Approximate values: calculated results with some random noise added.

The approximate r2SCAN+rVV10 with HSE06 band edges prediction for the band offset CBM(SmSF) − CBM(GaP) of a P4/nmm SmSF(001)/F-43m GaP(100) stack (remark: 4f levels left out) is -2.2 eV.
Evaluating the Ec − ε(0/-) for the antimony–vacancy pair (VSi–SbSi) in Si with approximate HSE06 gives -0.2 eV.
The energy of segregation per defect obtained with approximate HSE06 (VASP, on a learned potential's structure, coarse mesh) for a Σ11(113) grain boundary in Cu with C in hole 1 and C in hole 3, in a 3-fold cell is about -0.68 eV.
According to approximate r2SCAN, the segregation energy at the most favorable site for Ru in Al at 750 K equals -0.4 eV.
The entry for a-Co0.50Si0.50/Si (contact sample 4, dopant: As_Si, plane 2, site 1, NN: 4 Si) records the approximate HSE06 with spin–orbit coupling electron Schottky barrier shift ΔφBn as about -0.08 eV.
Property: pair binding energy (isolated defects minus complex) for neutral pair from neutral constituents; system: a vacancy–nitrogen defect pair (VO–NO) in orthorhombic Si2N2O (Cmc2_1, #36); approximate HSE06 value: 0.49 eV.
The predicted band offset VBM(ZrS2) − VBM(PbI2) for the 2D heterostructure PbI2/ZrS2 (remark: this method failed a lab check: barrier for holes), using approximate r2SCAN+rVV10 with HSE06 band edges, is about -0.30 eV.
According to approximate r2SCAN (VASP, on a learned potential's structure, cutoff ev: 450, mesh ang: 32, semicore: True), the energy of segregation per defect for the C-decorated Σ17(530) boundary in Mo (interstitial position 2) equals -1.95 eV.
With exchange and correlation described by approximate r2SCAN+rVV10, the ideal work of separation (W_sep) for Cm ScAl3N4(010) [wurtzite (11-20)] on P-4m2 AlInP2(100) [zincblende (110)] is 1.16 J/m².
Going by approximate HSE06, the bulk-to-interface segregation energy ΔE_seg (In0.25Ga0.75As bulk reference) for interfacial Mn occupying Ga or In lattice sites in the In0.25Ga0.75As/GaAs(001) heterostructure (incorporated dose: 1.56x10^14 at/cm2) should be -0.02 eV.
For Pt/CdS(000-1) (remark: this method failed a lab check: a barrier's change between two contacts on one III–V crystal; this method failed a lab check: a barrier's change between two nitrides or other such compounds on Si or Ge), the approximate r2SCAN with HSE06 band edges EF − Ev at the interface is about 1.70 eV.
As for Nb3Au2/O-terminated diamond(001) (remark: this method failed its lab check), the Ec − EF at the interface with approximate r2SCAN with HSE06 band edges comes out at 3.09 eV.
